# Estimates from a network trained on simulations for possibly hypothetical materials (not first-principles results)

ScTi7Si2PbN9 (P3), point defect V_N⁰, N-rich regime; ML-r²SCAN; formation energy 3.0 eV
Nb2Pd2Au (Cmcm), point defect V_Pd⁰, Pd-rich regime; ML-r²SCAN; formation energy 2.2 eV
Cu2CdSnS4 (I-42m), neutral S vacancy, S-rich; ML-r²SCAN; formation energy 1.8 eV
Cs4MgBi2 (P2_1/c), point defect V_Cs⁰, Cs-rich regime; ML-r2SCAN+rVV10; formation energy 1.3 eV
Zn(OH)2 (P2_12_12_1), point defect V_H⁰, H-rich regime; ML-r²SCAN; formation energy 3.0 eV
Sr3Rh7Zn2 (C2), neutral Rh vacancy, Rh-rich; ML-r²SCAN; formation energy 0.7 eV
Nb3RhSe6 (P6_322), point defect V_Se⁰, Se-rich regime; ML-r2SCAN+rVV10; formation energy 3.4 eV
Zr3Pt2PdInSn2 (P3m1), point defect V_Pd⁰, Pd-rich regime; ML-r²SCAN; formation energy 2.7 eV
Cu21Zn2S6 (Fm-3m), neutral Cu vacancy, Cu-rich; ML-r²SCAN; formation energy -0.1 eV
Ge2AsPo4 (C2/m), point defect V_Ge⁰, Ge-rich regime; ML-r2SCAN+rVV10; formation energy 0.3 eV
PdMoO2 (R-3m), point defect V_Pd⁰, Pd-rich regime; ML-r2SCAN+U; formation energy 1.0 eV
Mo2O3 (Pnma), point defect V_Mo⁰, Mo-rich regime; ML-r2SCAN+U; formation energy 1.7 eV
Ag3InTe4 (P-4m2), point defect V_In⁰, In-rich regime; ML-r²SCAN; formation energy 2.4 eV
Mn3Pt7 (C2/m), point defect V_Mn⁰, Mn-rich regime; ML-r²SCAN; formation energy 2.6 eV
Ca3SiO (Imma), neutral O vacancy, O-rich; ML-r²SCAN; formation energy 7.3 eV
RbSc2B2O2 (P-3m1), point defect V_O⁰, O-rich regime; ML-r²SCAN; formation energy 6.7 eV
Li3Sb17S27 (P1), point defect V_S⁰, S-rich regime; ML-r2SCAN+rVV10; formation energy 1.0 eV
CuTi6S4 (R-3m), point defect V_S⁰, S-rich regime; ML-r²SCAN; formation energy 4.1 eV
MoCu2 (Pnma), point defect V_Cu⁰, Cu-rich regime; ML-r²SCAN; formation energy 1.5 eV
MgMn2O4 (Cm), neutral O vacancy, O-rich; ML-r2SCAN+U; formation energy 3.7 eV
Rb3SbTe3 (P213), neutral Te vacancy, Te-rich; ML-r2SCAN+rVV10; formation energy 2.0 eV
Ba2Mg18VFe2Ag6Os (R-3m), neutral Ba vacancy, Ba-rich; ML-r2SCAN+rVV10; formation energy 2.5 eV
K3GdBr3Cl3 (P2_1), point defect V_Cl⁰, Cl-rich regime; ML-r2SCAN+rVV10; formation energy 4.5 eV
CsFeMoO5 (Pnna), point defect V_O⁰, O-rich regime; ML-r2SCAN0; formation energy 3.8 eV
CdHf6C4 (P-3m1), neutral C vacancy, C-rich; ML-r²SCAN; formation energy 2.9 eV
Li2Ag8Pb5Cd5S20 (I-4), point defect V_Ag⁰, Ag-rich regime; ML-r2SCAN+rVV10; formation energy 1.1 eV
melilite-type Ca2ZnGe2O7, point defect V_Zn⁰, Zn-rich regime; ML-r²SCAN; formation energy 6.9 eV
Ba5SrMg4 (P4/mmm), neutral Sr vacancy, Sr-rich; ML-r²SCAN; formation energy 0.7 eV
Na2La2V2SiO10 (I4/mmm), point defect Vac_O⁰, O-rich regime; ML-r²SCAN; formation energy 4.3 eV
NiGeO3 (R-3), neutral Ni vacancy, Ni-rich; ML-r2SCAN+U; formation energy 5.4 eV
ZrTiInC (P-3m1), point defect V_C⁰, C-rich regime; ML-r²SCAN; formation energy 3.5 eV
Zr5C3N2 (R-3m), point defect V_N⁰, N-rich regime; ML-r²SCAN; formation energy 3.4 eV